# Properties predicted by machine learning (not calculations)

We ran ML-r2SCAN shifted to the HSE06 gap on monoclinic Tl2Ra4O6(CO3) (Cm) and found that its RI (long-wavelength limit) is 2.00.
We ran ML-r2SCAN+rVV10 shifted to the HSE06 gap on monoclinic Rb3ScV3SbO13 (Cm) and found that its direct absorption coefficient at 589 nm is 0.0 per μm.
When tetragonal Zr2Nb2Pt (I4/mmm) is calculated with ML-DFT-r2SCAN, the DOS at the Fermi level is 0.83 per eV per atom.
When rhombohedral AgY2O4 (R-3m) is calculated with ML-r2SCAN+rVV10, the CIELAB lightness L* is 35.8.
We ran ML-DFT-r2SCAN on orthorhombic Ca6InN5 (Amm2) and found that its centre of the most intense infrared absorption band is 363 cm^-1.
When monoclinic Cs2La10Co2At17 (C2/m) is calculated with ML-r2SCAN+rVV10, the E_coh with spin-orbit coupling is 3.62 eV atom⁻¹.
We ran ML-DFT-r2SCAN on orthorhombic LiSr5GaN3F5 (Pnma) and found that its m_h* (DOS) is 4.1 m₀.
We ran ML-DFT-r2SCAN on Mg4In16PtAu3 (P-31c) and found that its SOC-corrected formation energy is -0.22 eV atom⁻¹.
When trigonal Na2SrTePb2I12 (P-31m) is calculated with ML-r2SCAN+rVV10, the hole effective mass along c is 1.14 m₀.
We ran ML-DFT-r2SCAN on cubic AsF3 (I-43d) and found that its centroid of the phonon DOS is 263 cm^-1.
When tetragonal K2CuHgCl6 (I4/mmm) is calculated with ML-r2SCAN+rVV10 shifted to the HSE06 gap, the RI (long-wavelength limit) is 1.91.
When orthorhombic Zr2PtIr (Amm2) is calculated with ML-DFT-r2SCAN, the imaginary permittivity ε″ at 633 nm is 20.3.